Surrogate-model predictions (not simulated directly):

With ML-RPBE, we obtain for the (01-11) surface plane of Mg12Ag7Al2 [P3, trigonal] a DFT-RPBE CH3 adsorption energy of 0.61 eV.
Calculations on TlNaGeCl6 [P312, trigonal] with ML-r2SCAN+rVV10 yield a hole mass of 1.04 m0.
With ML-r²SCAN, we obtain for BTaO4 [Pbcn, orthorhombic] a high-frequency dielectric constant of 4.81.
With ML-r2SCAN+rVV10, we obtain for BiScO2 [P6_3/mmc, hexagonal] an estimated band gap of 0.00 eV.
With ML-r2SCAN+rVV10, we obtain for Rb5GeSb3 [Pnma] a modulus of elasticity in shear of 7.7 GPa.
With ML-r²SCAN, we obtain for a Va_{Mo}⁰ center in V5MoAl2 [Aem2, orthorhombic] (Mo-rich chemical potentials) a formation energy of 2.97 eV.
Calculations on the (116) surface plane of Cs2SrAu2Bi2 [I4_1/amd, tetragonal] with ML-r2SCAN+rVV10 yield a surface energy per unit area of 0.39 J/m².
With ML-r2SCAN, quasi-harmonic to first order, we obtain for AgCo6Ga5 [Cmmm] a r2SCAN-calculated average linear thermal expansivity at T = 300 K of 13.4 10⁻⁶/K.